Estimated by a model fitted to DFT

According to estimated HSE06, the 1NN complex of Y occupying one Al site with a single P atom replacing N in wurtzite AlN has a binding energy when E_F lies at the valence band's top of 1.2 eV.
At the ML-predicted HSE06 level, the Sn_Ga-In_i pair in crystalline InGaZnO4, with Ga and Zn ordered in rows shows a binding energy of the neutral pair of -0.32 eV.
According to ML-predicted HSE06, Ba on Hf's site next to La on Hf's site in monoclinic HfO2 has a binding energy of the pair in charge state 0 of 0.7 eV.
According to surrogate HSE06, the B_Ti-Si_Ti complex in rutile TiO2 in P42/mnm has a binding energy of the complex formed via B_Ti(-1) + Si_Ti(0) → B_Ti–Si_Ti(-1) of 0.18 eV.
According to ML-HSE06, Ga on O's site next to interstitial F in monoclinic ZrO2 has an association energy for Ga_O(+3) + F_i(-1) → Ga_O–F_i(+2) of 1.93 eV.
At the estimated HSE06 level, Bi on Si's site next to N on C's site in 4H-SiC in P63mc shows a reaction energy gain for Bi_Si(+1) + N_C(+1) → Bi_Si–N_C(+2) of -0.47 eV.
At the ML-HSE06 level, the C_O-N_i pair in quartz (SiO2) in P3221 shows an association energy for C_O(0) + N_i(0) → C_O–N_i(0) of 3.53 eV.
According to ML-predicted HSE06, the La_Ga-Mg_Ga complex in wurtzite GaN has a binding energy (positive if they attract) (La_Ga(+1) + Mg_Ga(-1) → La_Ga–Mg_Ga(0)) of 0.65 eV.
At the ML-predicted HSE06 level, interstitial N as a nearest neighbour of C substituting for Al in α-Al2O3 shows a complex binding energy, C_Al(-1) + N_i(-1) → C_Al–N_i(-2) of 2.76 eV.
At the surrogate HSE06 level, a nearest-neighbor pair of N substituting for Ge and a Bi atom occupying a Ge site in alpha-Ge shows a binding energy in the neutral charge state of 1.69 eV.
According to estimated HSE06, rhenium on the silicon site beside a Ge_Si substitution in β-Si3N4 has an energy released by the reaction Ge_Si(0) + Re_Si(+2) → Ge_Si–Re_Si(+2) of -0.06 eV.
At the estimated HSE06 level, an empty Sc lattice site directly beside interstitial O in bixbyite Sc2O3 shows a stabilization energy of the pair in v_Sc(-1) + O_i(0) → v_Sc–O_i(-1) of 1.9 eV.
At the estimated HSE06 level, the first-neighbour pair formed by N at an interstitial site and Mo on the Ga sublattice in β-Ga2O3 shows a binding energy (positive if they attract) (Mo_Ga(+2) + N_i(+2) → Mo_Ga–N_i(+4)) of -1.24 eV.
According to estimated HSE06, the first-neighbour pair formed by the H interstitial and a single Li atom replacing Ga in zinc-blende GaAs has a pair binding energy at total charge 0 of 1.1 eV.
According to estimated HSE06, the first-neighbour pair formed by one Te atom in place of a host Si atom and substitutional Pd on the Si site in silicon has a binding energy when E_F lies at the valence band's top of 0.44 eV.
According to ML-estimated HSE06, a single Si atom replacing In in the first coordination shell of the Cu_In substitutional defect in cubic In2O3 has a binding energy (positive if they attract) (Fermi level at the conduction band's bottom) of 1 eV.
According to ML-predicted HSE06, a single Hf atom replacing Sn directly beside Sr on the Sn sublattice in alpha-SnO in P4/nmm has a E_B (neutral) of 0 eV.